A fitted model's guesses (not simulated directly):

formula; space group; method; result
La₃N₂O₇Cl; No. 136; ML-r²SCAN; effective mass of holes in the a–b plane 2.69 m0
Ba₄Cu₂Sc₂O₉; No. 69; ML-r²SCAN shifted to the HSE06 gap; refractive index in the long-wavelength limit 2.11
O₆H₁₈Br₄N₂Pb; No. 14; ML-r²SCAN+rVV10; c-axis electron effective mass 0.41 m0
BeAsS; No. 15; ML-r²SCAN; modulus of hydrostatic compression 67 GPa